Learned estimates of DFT results for real and hypothetical materials (not calculations).

MgAlO(AsO4) [P212121, orthorhombic]; ML-r²SCAN+U; mh* along c: 7.8 m0
CaAuSi4 [P6/mmm]; ML-r²SCAN; Debye velocity: 2.86 km s⁻¹
GaGe2Si4As [Pmm2, orthorhombic]; ML-r²SCAN; Eg (r2SCAN, no SOC): 0.59 eV
Ca2MnPt3Ni4 [P-4m2, tetragonal]; ML-r²SCAN; stiffness coefficient c12: 93 GPa